Estimated by a model fitted to DFT

bcc Ta(110)/cubic Rb2O(111) interface by ML-r2SCAN+rVV10 (remark: this method failed a lab check: work of separation) → W_sep 0.46 J/m²
CuZn(110) on MoSi2(001) (molybdenum disilicide structure) by ML-r2SCAN+rVV10 (remark: this method has passed no lab check, and failed one on pairs that react) → W_sep 2.71 J/m²
monoclinic Cu2GeSe3(010)/chalcopyrite AgInTe2(001) interface by ML-r2SCAN+rVV10 → W_sep 0.55 J/m²
CsCl-type HoHg(110)/rock-salt HgPo(100) interface by ML-r2SCAN+rVV10 → W_sep 1.8 J/m²
La(111)/C(0001) (graphite structure) by ML-r2SCAN+rVV10 (remark: this method failed its lab check) → W_sep 0.82 J/m²
tetragonal TiAlN2(001) [rock salt (100)]/B2 VTc(100) interface by ML-r2SCAN+rVV10 → W_sep 5.89 J/m²
Y(0001)/Li-terminated LiAlO2(101) (γ-LiAlO2 type) by ML-r2SCAN+rVV10 (remark: this method failed a lab check: a work of adhesion's change between two substrates) → W_sep 1 J/m²
Pnnm CuSe2(010) on I-42d CuInTe2(110) by ML-r2SCAN+rVV10 (remark: this method failed a lab check: work of separation) → W_sep 0.28 J/m²
P6/mmm ZrB2(10-11) on Pnnm InS(010) by ML-r2SCAN+rVV10 (remark: this method failed a lab check: work of separation) → W_sep 2.25 J/m²
orthorhombic PtGe(001)/NaCl-type ThGe(100) interface by ML-r2SCAN+rVV10 → W_sep 1.98 J/m²
D03 Fe3Si(100)/cubic PbTiO3(100) interface by ML-r2SCAN+rVV10 (remark: this method failed a lab check: work of separation) → W_sep 3.13 J/m²
Fm-3m Fe3Al(100) on P63mc KSnAs(10-10) by ML-r2SCAN+rVV10 (remark: this method failed a lab check: work of separation) → W_sep 1.96 J/m²
hexagonal Pt2Si3(0001)/cubic RbBr(100) interface by ML-r2SCAN+rVV10 (remark: this method failed a lab check: work of separation) → W_sep 0.5 J/m²
Fm-3m CoSi2(110) on Pm-3n Nb3Ge(110) by ML-r2SCAN+rVV10 → W_sep 4.42 J/m²
Pm-3m LuMg(110) on P63mc ZnO(10-10) by ML-r2SCAN+rVV10 (remark: this method failed a lab check: work of separation) → W_sep 3.11 J/m²
Cmcm VB(001) on Pm-3m NbIr3(110) by ML-r2SCAN+rVV10 → W_sep 6.31 J/m²
orthorhombic MgSiN2(100)/4H SiC(10-10) interface by ML-r2SCAN+rVV10 → W_sep 2.82 J/m²
C15 ScNi2(110)/rutile RuO2(110) interface by ML-r2SCAN+rVV10 → W_sep 4.34 J/m²
rhombohedral Pt2Te3(0001)/fcc Cu(110) interface by ML-r2SCAN+rVV10 → W_sep 1.4 J/m²
Al(001) on KCl(001) (rock salt structure) by ML-r2SCAN+rVV10 (remark: this method failed a lab check: a work of adhesion's change between two substrates) → W_sep 0.27 J/m²
β′-TaRu(111)/orthorhombic Ge2ON2(100) interface by ML-r2SCAN+rVV10 (remark: this method failed a lab check: work of separation) → W_sep 3.64 J/m²
Pd(111)/NiSi(111) (MnP type) by ML-r2SCAN+rVV10 (remark: this method has passed no lab check, and failed one on pairs that react) → W_sep 4.04 J/m²
cubic Ir(111)/α2-Ti3Al(0001) interface by ML-r2SCAN+rVV10 → W_sep 6.1 J/m²
orthorhombic TiGe2(010)/tetragonal Cs2HgO2(101) interface by ML-r2SCAN+rVV10 (remark: this method failed a lab check: work of separation) → W_sep 0.36 J/m²